| Crystal | Space group | Functional | Remark | Result |
|---|---|---|---|---|
| non-crystalline nickel-silicon-oxygen-hydrogen (17 at.% Ni, 28 at.% Si, 11 at.% O and 44 at.% H, ρ = 2.102 g/cm³) | - | ML-r2SCAN meta-GGA | a learned potential made the glass | low-frequency dielectric constant 9.6 |
| ScMnCu₂As₃ | R3m, no. 160 | ML-r2SCAN meta-GGA | - | E_f -0.55 eV atom⁻¹ |
| Sr₂PdSn₃ | Cm, no. 8 | ML-r2SCAN meta-GGA | - | estimated energy band gap 0.00 eV |
| Ce₂Pd₉Sb₃ | Cmcm, no. 63 | ML-r2SCAN meta-GGA | - | free-carrier plasma frequency 2.34 eV |